Estimated by a model fitted to DFT

At the ML-predicted r2SCAN+rVV10 level, Fm-3m Ir(110) on Fm-3m YH2(111) shows a work of separation W$_{sep}$ of 3.6 J/m^2.